{"compound": "aluminum silicon hafnium oxynitride glass (Al0.6Si0.23Hf0.17O0.68N0.68)", "method": "ML-r2SCAN with HSE06's shift", "remark": "a learned potential made the glass; this method failed a lab check", "predicted Tauc-plot optical bandgap [eV]": 4.21}
{"compound": "Te0.49Ge0.27Si0.24 glass", "method": "ML-r2SCAN+rVV10", "remark": "a learned potential made the glass", "density (d) [g/cc]": 4.72}
{"compound": "orthorhombic CuTe3Zr", "space_group": "Pnma", "method": "ML-r2SCAN+D4", "predicted electronic band gap [eV]": 0.00}
{"compound": "Fm-3m CaO(100) on Pnnm FeSe2(010), fit 2", "method": "ML-r2SCAN+rVV10 with HSE06 band edges", "VBO (CaO relative to FeSe2) [eV]": -0.19}
{"compound": "monoclinic GeLiSSe", "space_group": "C2/m", "system": "Se vacancy", "method": "ML-r2SCAN with HSE06 band edges", "remark": "further charges may be stable", "transition level ε(0/−) measured from the VBM [eV]": 1.77}
{"compound": "rhombohedral AsS3Sc", "space_group": "R-3", "system": "at 300 K", "method": "ML-r2SCAN+rVV10", "monoisotopic lattice thermal conductivity [W/(m·K)]": 4.1}
{"compound": "tetragonal Bi2Ge2Mg", "space_group": "I4_1/amd", "method": "ML-HSE06 with spin-orbit coupling", "predicted electronic band gap [eV]": 0.00}
{"compound": "MoNb electrode on a-SiO2", "method": "ML-r²SCAN", "remark": "a learned potential made the glass; this method failed a lab check", "Φm,eff [eV]": 3.93}